A fitted model's guesses for possibly hypothetical materials

According to ML-r2SCAN, Pt3CuSi2 (space group P4/mmm) has a shear modulus of 55 GPa.
At the ML-r2SCAN level, Suzuki phase Li6MgF8 (331) shows an IP of 8.01 eV.
According to ML-r2SCAN, Si17C18 (space group R3, No. 146) has a predicted band-gap energy of 2.35 eV.
At the ML-HSE06 level, Cs2WI6 (space group I4/mmm, No. 139) shows an ion-clamped dielectric constant of 4.47.
At the ML-r2SCAN level, CaSnO3 (space group R3c) shows an ε(0) of 13.1.
According to ML-r2SCAN, BaZnAs2O5 (space group P-1, No. 2) has an E_form of -1.89 eV per atom.
According to ML-r2SCAN+rVV10 with HSE06 band edges, Pd(001) on Ta2O5(100) (B-type pentoxide structure) has a Schottky barrier to the conduction band of 1.10 eV.
At the ML-r2SCAN+rVV10 with HSE06 band edges level, the point defect I(Se) in AuScSe2 (space group R-3m, No. 166) (in the growth that favours it most) (remark: further charges may be stable) shows a formation energy with the Fermi level at midgap of 1.51 eV.
At the ML-r2SCAN+rVV10 level, a-Ge–Sb–Se (17 at.% Ge, 23 at.% Sb and 60 at.% Se) (remark: a learned potential made the glass) shows an E_form of -0.17 eV per atom.
At the ML-r2SCAN level, MnAl2SeS3 (space group P1) (temperature: 300) shows an average lattice thermal conductivity κL at 300 K without isotope scattering (Boltzmann transport equation, r2SCAN) of 9.4 W/mK.
At the ML-r2SCAN with HSE06's shift level, a-As–Te–Se (27 at.% As, 34 at.% Te and 39 at.% Se) (remark: a learned potential made the glass; this method failed a lab check) shows a predicted Tauc optical gap of 0.96 eV.
According to ML-r2SCAN, Cs2Ir2(CO3)TeF2 (space group P-6m2) has an E_form of -1.56 eV per atom.
At the ML-r2SCAN+rVV10 level, Li2USnSe4 (space group P2/m, No. 10) (remark: without LO-TO splitting) shows a highest optical phonon frequency at Γ of 256 1/cm.
According to ML-r2SCAN+rVV10, Rb3Cr9In2Se9S3 (space group P2_1/m, No. 11) has a hole mass of 3.4 m_e.
According to ML-r2SCAN, TaV2Al4 (112) (space group I4/mmm, No. 139) has a work function Φ of 4.31 eV.
According to ML-r2SCAN+rVV10 on a learned potential's paths, migration of the barium interstitial in BaLa3S4 (space group P6_3/mmc, No. 194) (path: the easiest) has an Em of 0.65 eV.
At the ML-r2SCAN level, GaSnO2F (space group P4mm, No. 99) shows an E_form of -1.98 eV per atom.
At the ML-HSE06 level, Ba6W2ON6 (space group R-3, No. 148) shows a predicted band-gap energy of 1.00 eV.
According to ML-r2SCAN, Tl2PbSb (space group Pbcm, No. 57) has an E_form of -0.01 eV per atom.
According to ML-r2SCAN with hybrid band edges, a-La0.8Nb0.2O1.7 on a gallium nitride substrate (remark: a learned potential made the glass; this method failed a lab check) has a conduction-band edge of La0.8Nb0.2O1.7 above that of GaN of 1.68 eV.
At the ML-r2SCAN level, LaScPt2Zn (space group I-4m2, No. 119) (remark: without LO-TO splitting) shows a highest optical phonon frequency at Γ of 224 1/cm.
At the ML-r2SCAN+rVV10 with HSE06 band edges level, I4/mcm Mo5Si3(110) on F-43m ZnS(111)B, fit 2 (remark: this method failed a lab check) shows a Schottky barrier to the conduction band of 1.49 eV.
At the ML-r2SCAN+rVV10 with HSE06 band edges level, the monoclinic HZO(001) [ferroelectric hafnia (100)]/pyroxene-type BiGaO3(001) heterojunction shows a valence-band edge of HfZrO4 above that of BiGaO3 of -1.25 eV.
At the ML-HSE06 level, a-Al-Si-O-N (cation ratio Al:Si = 51:49, N/(N+O) = 0.23) (remark: a learned potential made the glass) shows a predicted Eg (with band tails) of 4.55 eV.